ML estimates for real and hypothetical materials (not simulated directly).

crystal & space group & functional & remark & result \\
\hline
amorphous CuSiNO (atomic ratio Cu:Si:N:O = 26:40:9:25, mass density 2.388 g cm⁻³) & - & ML-r2SCAN+rVV10 & a learned potential made the glass & mean bond length 1.990 Å \\
Ba$_2$FNaO$_2$ & R-3m & ML-DFT (r2SCAN) & - & highest polar longitudinal frequency 452 cm-1 \\
intermetallic Sr$_4$Bi$_6$IrAu$_2$ & I4/mmm & ML-r2SCAN+rVV10 & - & resistivity times mean free path 25.1 ×10⁻¹⁶ Ω m² \\
K3AsS4 & Pnma & ML-r2SCAN+rVV10 shifted to the HSE06 gap & - & birefringence at long wavelengths 0.0235 \\